Surrogate-model predictions

compound & symmetry & system & functional & remark & result \\
\hline
wurtzite AlN & P63mc & first-neighbour pair formed by the Sn-on-Al substitution and the Ca_Al substitutional defect & ML-estimated HSE06 & - & binding energy (positive if they attract) (Fermi level at the valence band's top) -0.2 eV \\
sphalerite-type CdTe & - & Hf_Cd-Re_Cd complex & ML-HSE06 & shallow levels aren't counted & +2/+1 level relative to the VBM 1.36 eV \\